Estimates for ideal, clean interfaces

{"formula": "Fm-3m K2PtCl6(111) on I41/amd ScVO4(100)", "xc": "ML-estimated r2SCAN+rVV10", "work of separation W_sep [J m⁻²]": 0.5}
{"formula": "orthorhombic TlF(001) on top of rhombohedral NiCl2(0001)", "xc": "ML-estimated r2SCAN+rVV10", "work of separation W_sep [J m⁻²]": 0.3}
{"formula": "cubic NdB6(111) on top of α-CdP2(110)", "xc": "ML-estimated r2SCAN+rVV10", "remark": "this method failed a lab check: work of separation", "work of separation W_sep [J m⁻²]": 0.9}
{"formula": "orthorhombic RuB2(001) on top of tetragonal Sn(110)", "xc": "ML-estimated r2SCAN+rVV10", "work of separation W_sep [J m⁻²]": 2.8}
{"formula": "Pm-3m ScPt(110) on Imm2 SrSi6N8(100)", "xc": "ML-estimated r2SCAN+rVV10", "remark": "this method failed a lab check: work of separation", "work of separation W_sep [J m⁻²]": 2.3}
{"formula": "C2/m NbSb2(10-1) on P42/mnm TaO2(100)", "xc": "ML-estimated r2SCAN+rVV10", "work of separation W_sep [J m⁻²]": 0.5}
{"formula": "P6/mmm TiB2(0001) on Imma MgB7(001)", "xc": "ML-estimated r2SCAN+rVV10", "remark": "this method failed a lab check: work of separation", "work of separation W_sep [J m⁻²]": 4.4}
{"formula": "orthorhombic HfSi(001) on top of hexagonal Pt2Si3(0001)", "xc": "ML-estimated r2SCAN+rVV10", "work of separation W_sep [J m⁻²]": 3.1}
{"formula": "hexagonal MoC(10-10) on top of B2 TiTc(100)", "xc": "ML-estimated r2SCAN+rVV10", "work of separation W_sep [J m⁻²]": 5.7}
{"formula": "Fm-3m PrH2(110) on Pm-3m HoTl(110)", "xc": "ML-estimated r2SCAN+rVV10", "work of separation W_sep [J m⁻²]": 1.9}
{"formula": "monoclinic Nb2Se(001) on top of tetragonal Zr3GeO8(001)", "xc": "ML-estimated r2SCAN+rVV10", "remark": "this method failed a lab check: work of separation", "work of separation W_sep [J m⁻²]": 1.1}
{"formula": "hexagonal Ru(0001) on top of cubic Sc3InN(110)", "xc": "ML-estimated r2SCAN+rVV10", "work of separation W_sep [J m⁻²]": 2.9}
{"formula": "cubic LaPb3(111) on top of orthorhombic Sr2PdO3(001)", "xc": "ML-estimated r2SCAN+rVV10", "remark": "this method failed a lab check: work of separation", "work of separation W_sep [J m⁻²]": 0.8}
{"formula": "P-43m Cu3NbS4(100) on P-3m1 AgScSe2(10-14)", "xc": "ML-estimated r2SCAN+rVV10", "work of separation W_sep [J m⁻²]": 0.9}
{"formula": "P4/mmm FePt(100) on R-3 La4Ti3O12(10-14)", "xc": "ML-estimated r2SCAN+rVV10", "remark": "this method failed a lab check: work of separation", "work of separation W_sep [J m⁻²]": 1.4}
{"formula": "orthorhombic Sr3P4(110) on top of half-Heusler VFeSb(100)", "xc": "ML-estimated r2SCAN+rVV10", "work of separation W_sep [J m⁻²]": 1.8}